Values estimated by a neural network (not calculations):

formula, symmetry, system, functional, remark, result
MgScHfS4, "Imma, No. 74", -, ML-r²SCAN, -, bulk modulus 76 GPa
Pb7Fe8GaBr8O48, "P1, No. 1", -, ML-HSE06, -, min(E_non-FM) − E_FM -17 meV per magnetic atom
RbAg2S3O9F3, "C2, No. 5", -, ML-r2SCAN shifted to the HSE06 gap, -, estimated absorption onset relative to the band gap 1.198 eV
GaSe, "R3m, No. 160", "F(Se), in the growth that favours it most", ML-r2SCAN+rVV10 with HSE06 band edges, further charges may be stable, defect formation energy of the -1 charge state for E_F at the valence band edge 2.45 eV